We used a machine-learned model to estimate what the named method would give for every value below; these are not calculations or measurements. Some random noise has been added.

Note on ruthenium at an interstitial site attached to a vacancy with four Se on neighbouring lattice sites in Ge: trap binding energy (last interstitial only, all species neutral, positive if trapped) with ML-HSE is about 1.7 eV.
Next is a substitutional copper dopant neighboring a substitutional zinc dopant in diamond cubic Si, where ML-HSE puts the binding energy of the complex (positive if bound) for neutral pair from neutral constituents at 1.4 eV.
Result for a vacancy with two Be and one Mg on neighbouring lattice sites in diamond-cubic Ge (Fd-3m), ML-HSE level, total neutral-cluster binding energy: about 2.8 eV.
Applied to the La$_\text{Ge}$-Mo$_\text{Ge}$ associate in germanium, ML-HSE gives the binding energy of the complex (neutral pair from neutral constituents, > 0 is attractive) as 1.9 eV.
Property: binding energy E$_b$ (neutral pair from neutral constituents, energy cost of separating the pair); system: a selenium–oxygen defect pair (Se$_{Si}$–O$_{i}$) in zinc-blende Si$_{0.5}$Ge$_{0.5}$ (F-43m, #216, an ordered alloy); ML-HSE value: 0.8 eV.
Checked the ML-HSE pairing energy for neutral defects (positive if bound) for Pt_Ge–Fe_Ge in zinc-blende Si0.5Ge0.5 (modeled as an ordered alloy) and got 0.5 eV.
Applied to interstitial palladium bound to a dopant-vacancy complex of composition Mg2V in α-Ge, ML-HSE gives the attachment energy (one extra neutral interstitial joining a neutral cluster, positive if bound) as 2.0 eV.
The predicted total complex binding energy (summed formation energies of the neutral constituents minus that of the neutral cluster) for the vacancy-dopant cluster As2V in diamond cubic Si, using ML-HSE, is 3.61 eV.
Turning to carbon in an interstitial position complexed with substitutional beryllium in diamond cubic elemental silicon (Fd-3m), the ML-HSE binding energy (positive if they attract) (between neutral defects) amounts to 2.4 eV.
When the complex formed when the Na_i defect joins the vacancy-centred As2V cluster in germanium (Ge) (remark: all defects neutral) is treated with ML-HSE, the interstitial trapping energy is 1.5 eV.
Going by ML-HSE, the interstitial detachment energy (cost of moving the added interstitial far from the cluster, all species neutral) for diamond cubic silicon (Fd$\bar{3}$m, no. 227) containing an extra silver atom between lattice sites attached to the Ge2V cluster should be 4.1 eV.
With the ML-HSE functional, the interstitial detachment energy (cost of moving the added interstitial far from the cluster, all species neutral) for diamond cubic Si (Fd-3m) containing the Ag_i defect attached to the vacancy-centred Se2V cluster works out to about 3.18 eV.
